Machine-learning estimates, not calculations

ML-predicted HSE predicts that the Ti–C complex (TiGe–CGe) in rutile germanium(IV) oxide has an E_bind (positive if bound) for C_Ge[0] + Ti_Ge[0] ⇌ (C_Ge-Ti_Ge)[0] of 0.22 eV.